Surrogate-model predictions

1. RhSi(110) [P213] deposited on Sc2S3(001) [Fddd]: surrogate r2SCAN+rVV10 (remark: this method failed a lab check: work of separation) W_sep 0.93 J m-2
2. HfTe2(0001) [P-3m1] deposited on Fe3O4(110) [Fd-3m]: surrogate r2SCAN+rVV10 W_sep 0.63 J m-2
3. Pm-3m PaIr3(110) on P63/mmc CaIn2P2(10-10): surrogate r2SCAN+rVV10 (remark: this method failed a lab check: work of separation) W_sep 2.49 J m-2
4. MoP(10-11) [P-6m2] deposited on MgAl2C2(10-11) [P-3m1]: surrogate r2SCAN+rVV10 (remark: this method failed a lab check: work of separation) W_sep 1.66 J m-2
5. GdVO4(110) [I41/amd] deposited on ScVO4(100) [I41/amd]: surrogate r2SCAN+rVV10 W_sep 0.88 J m-2
6. CuAl(001) [C2/m] deposited on ZrIr3(100) [Pm-3m]: surrogate r2SCAN+rVV10 W_sep 5.93 J m-2
7. Pa(110) [I4/mmm] deposited on Ta5B6(010) [Cmmm]: surrogate r2SCAN+rVV10 W_sep 4.66 J m-2
8. TiB(001) [Pnma] deposited on RbGeI3(100) [Pm-3m]: surrogate r2SCAN+rVV10 (remark: this method failed a lab check: work of separation) W_sep 1.72 J m-2
9. Al-terminated 211 MAX-type Ti2AlC(0001)/Sb(0001) interface: surrogate r2SCAN+rVV10 (remark: this method has passed no lab check, and failed one on pairs that react) W_sep 0.82 J m-2
10. VN(100) [Fm-3m] deposited on LaZn(110) [Pm-3m]: surrogate r2SCAN+rVV10 W_sep 1.68 J m-2
11. Os(0001) [P63/mmc] deposited on CaI2(0001) [P-3m1]: surrogate r2SCAN+rVV10 (remark: this method failed a lab check: work of separation) W_sep 0.39 J m-2
12. Sc2Te3(001) [Fddd] deposited on AlInAs2(100) [P-4m2] [zincblende (110)]: surrogate r2SCAN+rVV10 W_sep 1.1 J m-2
13. Pm-3m LaZn(100) on Pnnm OsAs2(010): surrogate r2SCAN+rVV10 (remark: this method failed a lab check: work of separation) W_sep 2.5 J m-2
14. Ni2In3(10-10) [P-3m1] deposited on Cu3Au(110) [Pm-3m]: surrogate r2SCAN+rVV10 W_sep 2.89 J m-2
15. Tm(10-11) [P63/mmc] deposited on NiSi(111) [Pnma]: surrogate r2SCAN+rVV10 W_sep 3.75 J m-2
16. La(111) [Fm-3m] deposited on KAgO(110) [I4/mmm]: surrogate r2SCAN+rVV10 (remark: this method failed a lab check: work of separation) W_sep 1.92 J m-2
17. FeSi-type RhSi(001)/CoAl(110) interface: surrogate r2SCAN+rVV10 (remark: this method has passed no lab check, and failed one on pairs that react) W_sep 3.45 J m-2
18. Cr5B3(101) [I4/mcm] deposited on K2MgH4(001) [I4/mmm]: surrogate r2SCAN+rVV10 (remark: this method failed a lab check: work of separation) W_sep 0.77 J m-2
19. P63/mmc Nb4AlC3(0001) on F-43m BeTe(110): surrogate r2SCAN+rVV10 (remark: this method failed a lab check: work of separation) W_sep 2.08 J m-2
20. Li3Sb(111) [Fm-3m] deposited on Ga2Te5(100) [I4/m]: surrogate r2SCAN+rVV10 W_sep 0.54 J m-2
21. Ba3P2O8(0001) [R-3m] deposited on BeO(0001)A [P63mc]: surrogate r2SCAN+rVV10 W_sep 1.68 J m-2
22. TaRu(101) [P4/mmm] deposited on NaMgAs(001) [P4/nmm]: surrogate r2SCAN+rVV10 (remark: this method failed a lab check: work of separation) W_sep 0.88 J m-2
23. Ti3Se4(10-10) [P63/m] deposited on Pd3Sn(110) [Pm-3m]: surrogate r2SCAN+rVV10 W_sep 1.9 J m-2
24. Nb4O5(100) [P42/nmc] deposited on LaBi(100) [Fm-3m]: surrogate r2SCAN+rVV10 W_sep 1.75 J m-2